Estimates for ideal, clean interfaces

| crystal | functional | remark | result |
|---|---|---|---|
| Pnnm Pd2B(101) on F-43m BN(110) | ML-predicted r²SCAN+rVV10 | this method failed a lab check: work of separation | separation work 1.04 J m⁻² |
| cubic NiMnSb (110)/monoclinic Nb₂Se (100) | ML-predicted r²SCAN+rVV10 | - | separation work 1.84 J m⁻² |
| cubic Ir₂P (110)/orthorhombic Ag₂SO₄ (011) | ML-predicted r²SCAN+rVV10 | this method failed a lab check: work of separation | separation work 1.54 J m⁻² |
| C2/m Nb6C5(11-1) on P42/mnm CrO2(101) | ML-predicted r²SCAN+rVV10 | - | separation work 3.45 J m⁻² |
| Cmmm Ta5B6(010) on C2 Ni5Ge3(100) | ML-predicted r²SCAN+rVV10 | - | separation work 5.36 J m⁻² |
| P6222 NbSi2(10-10) on I4/mcm Mo5Si3(100) | ML-predicted r²SCAN+rVV10 | - | separation work 4.35 J m⁻² |
| tetragonal SrGa₄ (112)/hexagonal Ti₂AlN (0001) | ML-predicted r²SCAN+rVV10 | - | separation work 3.1 J m⁻² |
| orthorhombic FeP₂ (001)/orthorhombic ZrO₂ (210) | ML-predicted r²SCAN+rVV10 | - | separation work 1.64 J m⁻² |
| cubic LiI (100)/cubic ZnFe₂O₄ (100) | ML-predicted r²SCAN+rVV10 | - | separation work 1.14 J m⁻² |
| BaSO₄ (100)–Pb (001) interface | ML-predicted r²SCAN+rVV10 | this method failed a lab check: a work of adhesion's change between two substrates | ideal work of separation (W_sep) 0.36 J m⁻² |
| rhombohedral Ni₃C (011̄2)/rhombohedral Bi₄Te₃ (101̄4) | ML-predicted r²SCAN+rVV10 | this method failed a lab check: work of separation | separation work 2.55 J m⁻² |
| tetragonal IrO₂ (100)/orthorhombic Pt₂Ge₃ (100) | ML-predicted r²SCAN+rVV10 | - | separation work 2.71 J m⁻² |
| hexagonal Ru (0001)/rhombohedral B (101̄1) | ML-predicted r²SCAN+rVV10 | this method failed a lab check: work of separation | separation work 4.35 J m⁻² |
| Cmce Ga(100) on F-43m AlSb(111)B | ML-predicted r²SCAN+rVV10 | this method failed a lab check: work of separation | separation work 1.1 J m⁻² |
| tetragonal TiGa₃ (101)/tetragonal W₅Si₃ (110) | ML-predicted r²SCAN+rVV10 | - | separation work 3.81 J m⁻² |
| rhombohedral PtCoO₂ (0001)/rhombohedral SrCN₂ (011̄2) | ML-predicted r²SCAN+rVV10 | this method failed a lab check: work of separation | separation work 1.9 J m⁻² |
| tetragonal BaTiO₃ (100)/orthorhombic Cs₂Se₃ (010) | ML-predicted r²SCAN+rVV10 | - | separation work 0.64 J m⁻² |
| cubic Nb₃Ge (110)/tetragonal Ba₂HfS₄ (001) | ML-predicted r²SCAN+rVV10 | this method failed a lab check: work of separation | separation work 1.43 J m⁻² |
| cubic YZn (100)/orthorhombic ScAlN₂ (100) [wurtzite (11-20)] | ML-predicted r²SCAN+rVV10 | this method failed a lab check: work of separation | separation work 2.3 J m⁻² |
| hexagonal Tm (0001)/tetragonal CoSn₂ (100) | ML-predicted r²SCAN+rVV10 | - | separation work 2.92 J m⁻² |
| hexagonal Be (0001)/cubic PrMg (111) | ML-predicted r²SCAN+rVV10 | - | separation work 2.31 J m⁻² |
| tetragonal WSi₂ (110)/cubic K (100) | ML-predicted r²SCAN+rVV10 | - | separation work 1.2 J m⁻² |
| C2/m NbAs2(10-1) on R3m InGaZnO4(11-20) | ML-predicted r²SCAN+rVV10 | this method failed a lab check: work of separation | separation work 0.88 J m⁻² |
| trigonal Sb₂Te (0001)/cubic Nb₃Te (100) | ML-predicted r²SCAN+rVV10 | - | separation work 2.16 J m⁻² |
| Pnma NiGe(001) on P63mc CdS(10-10) | ML-predicted r²SCAN+rVV10 | this method failed a lab check: work of separation | separation work 0.86 J m⁻² |
| rhombohedral NaErS₂ (101̄4)/orthorhombic AlInN₂ (010) [wurtzite (10-10)] | ML-predicted r²SCAN+rVV10 | - | separation work 0.98 J m⁻² |
| cubic Li (111)/tetragonal Ta₂Si (112) | ML-predicted r²SCAN+rVV10 | - | separation work 2.34 J m⁻² |
| Si-terminated W₅Si₃ (110)–Hf (0001) interface | ML-predicted r²SCAN+rVV10 | this method has passed no lab check, and failed one on pairs that react | ideal work of separation (W_sep) 3.69 J m⁻² |
| orthorhombic PrScO₃ (001)/tetragonal LaCuOSe (102) | ML-predicted r²SCAN+rVV10 | - | separation work 1.2 J m⁻² |
| Pm-3m ScPd3(100) on Fm-3m Co2MnAl(100) | ML-predicted r²SCAN+rVV10 | - | separation work 4.73 J m⁻² |
| hexagonal ZrTe (101̄0)/orthorhombic LaScO₃ (001) | ML-predicted r²SCAN+rVV10 | this method failed a lab check: work of separation | separation work 0.47 J m⁻² |
| cubic Ge (100)/cubic ZnCr₂O₄ (110) | ML-predicted r²SCAN+rVV10 | - | separation work 1.5 J m⁻² |